monoclinic Na2BiRuO6 (sodium bismuth ruthenium oxide) (P2_1/c, monoclinic) was studied in ML-DFT-HSE06, where its predicted direct gap E_g,dir with spin-orbit coupling included equals 1.17 eV.